This document contains no calculations or measurements, only machine-learned estimates of what each named method would give. Some random noise has been added.

Here the binding energy E$_{b}$ for neutral defects (isolated defects minus complex) for interstitial Fe next to interstitial Ti in C (Fd-3m) is given by ML-hybrid DFT (HSE06) as about 4.8 eV.
Note that the ML-DFT (r2SCAN) film-substrate work of separation (including relaxation, with the impurity remaining on the surface where it is more stable) for Nb(110) deposited over 6.8 atoms/nm² of boron on TiN(110) (rock salt structure) (remark: not checked against measurements) is about 4.2 J m⁻².
The value we adopt for the ML-hybrid DFT (HSE06) binding energy of the complex (energy released on pairing) for neutral defects of Ti on Si's site next to interstitial F in diamond cubic Si (Fd-3m) is 1.4 eV.
The short answer is that the ML-hybrid DFT (HSE06) E_b (neutral defects, energy cost of separating the pair) for the tungsten–manganese complex (W(i)–Mn(i)) in zinc-blende ZnSe (F-43m) is 2.5 eV.
According to ML-hybrid DFT (HSE06), the binding energy of the complex for neutral defects (positive = bound) for a pair made of niobium in an interstitial position and antimony on the sulfur site in 2H-MoS2 equals about 0.90 eV.
Next is the first-neighbour pair formed by scandium occupying one Mo site and a single carbon adatom in MoS2 monolayer (remark: all defects neutral), where ML-hybrid DFT (HSE06) puts the binding energy at 1.06 eV.
Here the bulk-to-interface segregation energy for beryllium substituting for Si at the plane of contact between Er5Si3 and Si(111) (remark: an idealized interface) is given by ML-DFT (r2SCAN) as -1.49 eV.
Turning to a pair made of a missing La atom and Ta substituting for Al in rhombohedral perovskite lanthanum aluminate, the ML-hybrid DFT (HSE06) E_bind for neutral pair from neutral constituents (isolated defects minus complex) amounts to about 5.22 eV.
According to ML-hybrid DFT (HSE06), the incremental binding energy (separate cluster and interstitial minus the combined complex, all neutral) for diamond cubic Si (Fd-3m, cubic) containing the chlorine interstitial attached to a dopant-vacancy complex of composition Be4V equals 5.8 eV.
The ML-hybrid DFT (HSE06) binding energy (positive if they attract) (between neutral defects) for the (Sb_Te–Fe_i) defect complex in cubic CdTe is 1.3 eV.
Next is interstitial Cu next to interstitial S in diamond cubic Si (Fd-3m), where ML-hybrid DFT (HSE06) puts the binding energy (positive if they attract) (between neutral defects) at about 0.8 eV.
Evaluating the bulk-to-interface transfer energy (dopant energy at the best interface site minus that in the semiconductor) for interstitial sulfur at the interface that Ge(111) forms with La5Si3 (remark: an idealized interface) with ML-DFT (r2SCAN) gives -4.91 eV.
